Rough figures, taken from calculations and perturbed at random

A complex of a Ta_Hf substitution and zirconium on the hafnium site in HfO2 (Pca21) was studied in approximate HSE06, where its thermodynamic +1/0 level above the valence band equals 4.62 eV.